# Learned estimates of DFT results for possibly hypothetical materials

glassy MgTaYLaO$_x$N$_y$ (Mg:Ta:Y:La = 54:25:15:6, O:N = 69:31) was studied in an ML model of a learned potential, where its ρ$_{mass}$ equals 5.4 g/cm³.
Within ML-r²SCAN+U+rVV10, CaFe2Mn4O12 (P1) is found to have an effective hole mass of 7 m_0.